- monoclinic NbSrNaTe$_3$ in C2/m, Se$_{\mathrm{Te}}$ defect: ML-r2SCAN+rVV10 with HSE06 band edges (remark: further charges may be stable) transition level above valence band (0/-1) 1.0 eV
- monoclinic BTaO$_4$ in C2/m, Ta$_{\mathrm{i}}$ defect: ML-r2SCAN with HSE06 band edges (remark: further charges may be stable) transition level above valence band (0/-1) 4.7 eV
- orthorhombic Sn$_2$HfS$_4$ in Pbam, N$_{\mathrm{S}}$ defect: ML-r2SCAN+rVV10 with HSE06 band edges (remark: further charges may be stable) transition level above valence band (0/-1) 0.0 eV
- monoclinic ordered Al$_{0.5}$In$_{0.5}$Te$_{0.5}$S$_{0.5}$ in Cc, Sn$_{\mathrm{In}}$ defect: ML-HSE (remark: further charges may be stable) transition level above valence band (0/-1) 1.2 eV
- tetragonal Ga$_2$MgGeN$_4$ in I$\bar{4}$2m, O$_{\mathrm{N}}$ defect: ML-DD-RSH-CAM (remark: further charges may be stable) transition level above valence band (0/-1) 4.1 eV
- tetragonal SiO$_2$ in I$\bar{4}$2d, N$_{\mathrm{O}}$ defect: ML-r2SCAN with HSE06 band edges (remark: further charges may be stable) transition level above valence band (0/-1) 4.0 eV
- SiC in F-43m, Al on Si's site: ML-HSE (remark: further charges may be stable) transition level above valence band (0/-1) 0.2 eV
- tetragonal BeCu$_2$SiS$_4$ in I$\bar{4}$2m, P$_{\mathrm{S}}$ defect: ML-DD-RSH-CAM (remark: further charges may be stable) transition level above valence band (0/-1) 1.5 eV
- tetragonal AlMg$_2$LiTe$_4$ in I$\bar{4}$, V$_{\mathrm{Al}}$ defect: ML-DD-RSH-CAM (remark: further charges may be stable) transition level above valence band (0/-1) 1.6 eV
- tetragonal ordered BeSn$_{0.5}$Si$_{0.5}$As$_2$ in I$\bar{4}$, Al$_{\mathrm{Sn}}$ defect: ML-r2SCAN with HSE06 band edges (remark: further charges may be stable) transition level above valence band (0/-1) 0.0 eV
- orthorhombic Zr$_2$HfN$_4$ in Cmc2$_1$, Sn$_{\mathrm{Hf}}$ defect: ML-r2SCAN with HSE06 band edges (remark: further charges may be stable) transition level above valence band (0/-1) 1.5 eV
- Zn4SeS3 in R3m, Cu on Zn's site: ML-r2SCAN with HSE06 band edges (remark: further charges may be stable) transition level above valence band (0/-1) 0.9 eV
- La4Al2O9 in P21/c, N on O's site: ML-HSE (remark: further charges may be stable) transition level above valence band (0/-1) 2.3 eV
- orthorhombic GaMg$_2$PN$_4$ in Pmn2$_1$, Zn$_{\mathrm{Ga}}$ defect: ML-r2SCAN with HSE06 band edges (remark: further charges may be stable) transition level above valence band (0/-1) 0.9 eV
- orthorhombic ordered Sn$_{0.875}$Ge$_{0.125}$O$_2$ in Immm, Al$_{\mathrm{Ge}}$ defect: ML-HSE (remark: further charges may be stable) transition level above valence band (0/-1) 0.6 eV
- CsSm(CO<sub>3</sub>)<sub>2</sub> in No. 15, substitutional magnesium on the samarium site: ML-r2SCAN with HSE06 band edges (remark: further charges may be stable; 4f levels left out) transition level above valence band (0/-1) 1.9 eV
- tetragonal Ti$_2$Tb$_2$O$_5$S$_2$ in I4/mmm, Mg$_{\mathrm{Tb}}$ defect: ML-r2SCAN with HSE06 band edges (remark: further charges may be stable; 4f levels left out) transition level above valence band (0/-1) 0.1 eV
- BaAl<sub>2</sub>(P<sub>2</sub>O<sub>7</sub>)<sub>2</sub> in No. 2, substitutional bismuth on the aluminum site: ML-r2SCAN with HSE06 band edges (remark: further charges may be stable) transition level above valence band (0/-1) 5.9 eV
- rock-salt KH, Na$_{\mathrm{K}}$ defect: ML-HSE (remark: further charges may be stable) transition level above valence band (0/-1) 4.8 eV
- Zr3N4 in Pnma, Sc on Zr's site: ML-HSE (remark: further charges may be stable) transition level above valence band (0/-1) 0.0 eV
- monoclinic In$_2$Ba$_3$P$_4$ in C2/c, C$_{\mathrm{P}}$ defect: ML-r2SCAN+rVV10 with HSE06 band edges (remark: further charges may be stable) transition level above valence band (0/-1) 0.5 eV
- hexagonal ordered Sr$_{0.5}$Ca$_{0.5}$P in P$\bar{6}$2m, O$_{\mathrm{P}}$ defect: ML-HSE (remark: further charges may be stable) transition level above valence band (0/-1) 0.2 eV
- Zn2SeS in P3m1, N on S's site: ML-r2SCAN with HSE06 band edges (remark: further charges may be stable) transition level above valence band (0/-1) 0.1 eV
- beta-AlF$_3$, Ti$_{\mathrm{Al}}$ defect: ML-HSE (remark: further charges may be stable) transition level above valence band (0/-1) 8.3 eV